ML estimates for known or invented materials.

With ML-r2SCAN meta-GGA, we obtain for InTi15O32 (space group Pc) an E$_{form}$ of -3.22 eV atom⁻¹.
With ML-HSE06 hybrid DFT, we obtain for Cs$_{3}$La$_{3}$Pa$_{3}$Ta$_{6}$TiO$_{30}$ (space group P1, triclinic) an estimated band-gap energy of 2.37 eV.